Learned estimates of DFT results for possibly hypothetical materials (not simulated directly):

RuGa3 in P42/mnm, Ga and Ru on each other's sites, charge: 0 by ML-r²SCAN → formation energy of a pair of neighbouring anti-site defects 4.0 eV
lutetium titanate (Lu2Ti2O7) in Fd-3m, single Ti ↔ Lu site swap, charge: 0 by ML-r²SCAN+U → formation energy of a pair of neighbouring anti-site defects 1.8 eV